## a-Sm₀.₉B₀.₁O₁.₅/4H-SiC insulator-semiconductor interface
ML-r2SCAN with hybrid band edges results
remark: a learned potential made the glass; this method failed a lab check; 4f levels left out
conduction band step from 4H-SiC to Sm₀.₉B₀.₁O₁.₅: -0.08 eV

## Rb₂TmCuP₂S₈ (P1̄)
ML-r²SCAN results
static relative permittivity: 8.4

## TaIr3 on 4H-SiC(0001)
ML-r2SCAN with HSE06 band edges results
remark: this method failed a lab check
Schottky barrier to the conduction band: 1.86 eV

## GaAs/In0.0625Al0.9375As0.0625Sb0.9375 on GaAs0.4375Sb0.5625(110)
ML-HSE06 + SOC results
remark: this method failed a lab check
valence band step from In₀.₀₆₂₅Al₀.₉₃₇₅As₀.₀₆₂₅Sb₀.₉₃₇₅ to GaAs: -0.34 eV

## LaAl0.75Sc0.25O3/LaGaO3 on GdScO3(001)
an ML model of a dielectric-dependent hybrid + SOC results
remark: this method failed a lab check
conduction band step from LaAl₀.₇₅Sc₀.₂₅O₃ to LaGaO₃: -0.42 eV

## NdScAlBiO6 (Pna21)
ML-r²SCAN results
remark: without LO-TO splitting
ω_max(Γ): 756 1/cm

## SrAcIn2 (Pca21)
ML-r²SCAN results
bulk resistivity at room temperature: 82 uOhm cm

## Cd16O3S13 (P-4m2)
ML-r2SCAN+U results
formation energy per atom: -0.88 eV atom⁻¹